These calculated values have been blurred a little, so none is exact

Formula  System  Functional  Remark  (0/2-) defect level below the bottom of the conduction band [eV]
baddeleyite-type hafnia  strontium-barium pair (Sr_Hf–Ba_Hf)  approximate HSE06 hybrid DFT  the host may rearrange around Ba_Hf–Sr_Hf(0)  3.95